Machine-learning estimates, not calculations

Q: What does ML-HSE06 give for the Hf_C-P_C complex in 4H-SiC?
A: The binding energy (positive if they attract) (Hf_C(0) + P_C(+1) → Hf_C–P_C(+1)) is 0.01 eV.